Output of a DFT surrogate for real and hypothetical materials:

a film of cubic ZrC(100) on orthorhombic MoO3(100) was studied in ML-r²SCAN+rVV10 (remark: this method failed a lab check), where its interface separation energy equals 0.96 J m-2.
Ba8As5S [I-4, tetragonal] was studied in ML-r²SCAN, where its bulk elastic modulus equals 33.7 GPa.
Ir2Mn3Si4 [I4/mmm, tetragonal] was studied in ML-HSE, where its predicted electronic band gap equals 0.00 eV.
Within ML-r²SCAN+rVV10, Pb2ZnMnZrSe7 [R3, rhombohedral] is found to have a formation energy of -0.84 eV/atom.
Pb(111) deposited on C-terminated MoC(0001) (tungsten carbide structure) was studied in ML-r²SCAN+rVV10 (remark: this method failed a lab check), where its work of interfacial separation per unit area equals 2.30 J m-2.
The (100) facet of ordered Ca0.5Sr0.5ZrO3 [Imm2, orthorhombic] was studied in ML-RPBE, where its OH adsorption energy using the revised PBE functional of Hammer, Hansen and Nørskov equals 0.81 eV.
Within ML-r²SCAN, one arsenic and one niobium atom with their lattice sites swapped in Y2NbO8As [I-4m2, tetragonal] (charge: 0) is found to have an energy required to interchange two atoms on nearby lattice sites of 0.53 eV.
IrKSe2 [P-3m1, trigonal] was studied in ML-r²SCAN, where its high-frequency dielectric constant ε∞ (r2SCAN) equals 9.2.
Within ML-r²SCAN, Te2Pb24S [P21/c, monoclinic] is found to have a ħω_p (r²SCAN) of 2.85 eV.
Within ML-r²SCAN, Nb3Ge/GaN(0001) is found to have a specific interface energy γi of 0.78 J m-2.
BPuO4 [P21/c, monoclinic] was studied in ML-r²SCAN, where its hole effective mass equals 4.7 m₀.
non-crystalline Zr0.41Ta0.25Te0.24Ge0.1O2.125 was studied in ML-r²SCAN+rVV10 (remark: a learned potential made the glass), where its E equals 85 GPa.
ZnPr2BaS5 [P-1, triclinic] was studied in ML-HSEsol, where its static k value equals 16.9.
IrCaP2 [Cmcm, orthorhombic] was studied in ML-r²SCAN, where its plasma frequency equals 4.20 eV.
C9H7NO2 [P21, monoclinic] was studied in ML-r²SCAN+rVV10, where its hole effective mass equals 7.0 m₀.
Within ML-r²SCAN, praseodymium(III) oxide [C2/m, monoclinic] is found to have a mean linear CTE at room temperature of 9.2 10⁻⁶/K.